These calculated values have been blurred a little, so none is exact.

Modelling a defect pair of Al replacing Sc and a vacant O site (AlSc–VO) in cubic scandium(III) oxide (Ia$\bar{3}$, No. 206) with approximate HSE06, one finds that the binding energy (positive if they attract) (between neutral defects) is -0.2 eV.
If approximate HSE06 is used for a defect pair of Al replacing Zr and Sc replacing Zr (AlZr–ScZr) in monoclinic zirconium oxide (remark: the host may rearrange around Al_Zr–Sc_Zr(0)), the resulting metastable transition level above valence band (0/-1) is about 0.73 eV.
In approximate r²SCAN (VASP, relaxed), the segregation energy from the bulk associated with Se for Si in plane 5 (site 1, with 4 Si as neighbours) at a contact of amorphous Ti0.50Si0.50 on Si, sample 23 is about -0.21 eV.
[approximate HSE06] The metastable transition level above valence band (-1/-2) for a defect pair of Ti replacing Hf and interstitial O (Ti$_{Hf}$–O$_{i}$) in ferroelectric orthorhombic hafnium dioxide is about 1.8 eV.
Note that the approximate r2SCAN solute-vacancy binding energy (positive if they attract) for Cu-vacancy-assisted migration of Cu-site Ru in Cu (copper) is about 0.07 eV.
The table lists the approximate r²SCAN+rVV10 with HSE06 band edges electron barrier from the lower sheet into the upper for a vertical CF/HfS$_2$ heterostructure of monolayers as 0.6 eV.
